Estimates, from a fitted model

# ML-estimated highest phonon frequency [cm⁻¹]; ML-estimated room-temperature thermal conductivity [W/(m K)]; ML-estimated mean atomic volume [Å³]
Zn0.9Mg0.1AgSb [Pnma], 196 4.20 21.3
CdHI3 [Pm-3m], 870 0.61 32.1
K2IrI6, 191 0.68 37.8
TaSeO4, 945 2.79 14.22
YPrO3, 599 2.38 14.81
Cr2.85Fe0.15Ge2, 324 2.13 13.52
Mg0.9Mn0.1S, 331 3.27 18.01
Ca2.7Nd1.3Bi3, 189 1.54 32.4
Rb0.95Cs0.05InSe2, 229 1.03 32.9
ZnGe4Br2O4, 715 1.54 20.9
Cr4Tl3H [P63/mmc], 615 3.35 16.74
NdFe3Au4O12 [R32], 672 3.95 12.18
HgNa4N2, 555 3.28 18.38
SK3ClO4, 1084 1.14 19.00
AlLiC, 621 26.1 10.13
P12Zr, 528 4.42 19.28
Er2PbO4, 599 1.98 15.20
LiSmSi2O6, 1065 2.56 11.81
SbH4WO4F7, 2362 1.05 12.18
Ca0.47Sr0.53MnO3, 733 2.49 10.89
Hg7SnP4F6, 478 0.87 19.59
Co2SrSb2, 243 11.3 21.1
CuFeSeO, 522 6.0 16.68
AlP0.95N0.05, 507 23.5 19.86